Rough figures, taken from calculations and perturbed at random

{"formula": "o-HfO2", "sg": "#29", "case": "vacancy–carbon defect pair (V(O)–C(O))", "xc": "approximate DFT-HSE06", "remark": "the host may rearrange around C_O–v_O(+6); C_O–v_O(+6) may not be converged", "transition level below conduction band (+6/+3) [eV]": 3.67}
{"formula": "hexagonal La2O3", "sg": "P-3m1", "case": "N on O's site next to a vacancy of O", "xc": "approximate DFT-HSE06", "remark": "N_O–v_O(+6) has rearranged away from the named sites; N_O–v_O(+6) may not be converged; a level of N_O–v_O may be missing", "transition level above valence band (+6/+4) [eV]": 1.7}